Q: What does ML-r²SCAN give for Ca7SnN6 (calcium tin nitride) in Pbcn?
A: The strongest infrared line is 379 cm-1.

Q: What does ML-r2SCAN+rVV10 and r2SCAN give for Ca2Ge3S8 in R-3m?
A: The strongest infrared line is 246 cm-1.

Task: estimate the ML-r2SCAN+rVV10 and r2SCAN result for K2Rb3Sc3Te11 (potassium rubidium scandium telluride) in I4/m.
Answer: strongest infrared line 196 cm-1

Task: estimate the ML-r2SCAN+rVV10 and r2SCAN result for NaNdGa4S8 (sodium neodymium gallium sulfide) in Fddd.
Answer: strongest infrared line 302 cm-1

Q: What does ML-r²SCAN give for LiTbP4O12 in C2/c?
A: The strongest infrared line is 1044 cm-1.

Task: estimate the ML-r²SCAN result for SbVO5 in P4/n.
Answer: strongest infrared line 795 cm-1

Q: What does ML-r2SCAN+rVV10 and r2SCAN give for Mg2SnGeP4 in Pc?
A: The strongest infrared line is 360 cm-1.

Q: What does ML-r²SCAN give for Li7NbN4 (lithium niobium nitride) in P42/nmc?
A: The strongest infrared line is 634 cm-1.

Q: What does ML-r²SCAN give for FrRbSeO3 in P-3m1?
A: The strongest infrared line is 753 cm-1.

Q: What does ML-r2SCAN+rVV10 and r2SCAN give for Ba2ZrSe4 (barium zirconium selenide) in I4/mmm?
A: The strongest infrared line is 190 cm-1.

Task: estimate the ML-r²SCAN result for C16H16N2 in P-3m1.
Answer: strongest infrared line 1637 cm-1

Task: estimate the ML-r2SCAN+rVV10 and r2SCAN result for BaBPS4 in Pnma.
Answer: strongest infrared line 819 cm-1

Task: estimate the ML-r2SCAN+rVV10 and PBEsol+U result for BaZnMnTe3 (barium zinc manganese telluride) in Cmcm.
Answer: strongest infrared line 118 cm-1

Task: estimate the ML-r²SCAN result for Ca2BaWO6 in Pca21.
Answer: strongest infrared line 449 cm-1

Q: What does ML-r²SCAN give for Na3Nd2(AlO3)3 in Amm2?
A: The strongest infrared line is 586 cm-1.

Q: What does ML-r²SCAN give for AgNbF6 (silver niobium fluoride) in R-3?
A: The strongest infrared line is 593 cm-1.